Machine-learning estimates, not calculations

theta-Al2O3 (space group C2/m), nearest-neighbour pair of Ba at a site normally held by Al and Mg on the Al sublattice / ML-predicted HSE06 (remark: shallow levels aren't counted) / transition level below conduction band (0/-1): 4.97 eV
quartz-type GeO2, Cl_O substitutional defect next to substitutional Hf on the Ge site / ML-estimated HSE06 (remark: shallow levels aren't counted) / +2/+1 transition level relative to the CBM (downward): 5.38 eV
4H-SiC, complex of aluminum on the silicon site and a vanadium interstitial / ML-HSE06 (remark: shallow levels aren't counted) / charge-state transition level (+2/+1) under the CBM: 2.08 eV